This document contains no calculations or measurements, only machine-learned estimates of what each named method would give. Some random noise has been added.

In ML-estimated HSE06, the pair binding energy (neutral pair from neutral constituents, positive if bound) associated with N on Si's site next to Ru on Si's site in diamond cubic Si (Fd-3m) is about 1.73 eV.
With exchange and correlation described by ML-estimated HSE06, the overall cluster binding energy (all species neutral, positive when more stable than the fully separated parts) for a cluster of one Ge and two C substituted next to a vacancy in Si is 1.66 eV.
The ML-estimated HSE06 prediction for the association energy for neutral defects (> 0 is attractive) of a nearest-neighbor Nb_Si–Liᵢ pair in zinc-blende Si₀.₅Ge₀.₅ (chemically ordered alloy) is about 0.6 eV.
As for interstitial Sc bound to the dopant-decorated vacancy Zn2V in Si (remark: all defects neutral), the binding energy of the added interstitial with ML-estimated HSE06 comes out at 3.3 eV.
Q: What is the ML-estimated HSE06 trapping energy (energy released when the neutral cluster binds one more neutral interstitial) for interstitial N held at the dopant-decorated vacancy Se4V in Ge? A: 1.3 eV.
Within the ML-estimated HSE06 approximation, the pair binding energy for neutral defects (energy released on pairing) for the Ag-Br pair (Ag<sub>i</sub>–Br<sub>Si</sub>) in zinc-blende SiGe (ordered arrangement of the alloy atoms) takes the value 2.0 eV.
Property: E_bind for neutral pair from neutral constituents (energy released on pairing); system: B on Si's site next to Mg on Si's site in diamond cubic Si (Fd-3m); ML-estimated HSE06 value: about 0.8 eV.
This section concerns a vacant site bordered by three Sn in substitutional positions in diamond-cubic Ge with an interstitial Au atom attached (remark: all defects neutral), whose incremental interstitial binding energy in ML-estimated HSE06 is about 3.1 eV.
For the interstitial trapping energy for the F_i defect attached to the vacancy-centred C4V cluster in Si (remark: all defects neutral), the ML-estimated HSE06 value is about 1.18 eV.
Here the interstitial detachment energy (cost of moving the added interstitial far from the cluster, all species neutral) for the SnV complex in diamond-cubic Ge (Fd3̄m, no. 227) after capturing the Na_i defect is given by ML-estimated HSE06 as 1.2 eV.
Question: For a Zn(Si)-Co(Si) pair in diamond cubic Si (Fd-3m, no. 227), what is the binding energy (positive if they attract) (between neutral defects) in ML-estimated HSE06? Answer: 0.9 eV.
Property: binding energy of the complex for neutral defects (isolated defects minus complex); system: a pair made of a Ni interstitial and Li at the Ge position (Niᵢ–Li_Ge) in zinc-blende SiGe (ordered mixed crystal); ML-estimated HSE06 value: 3.3 eV.
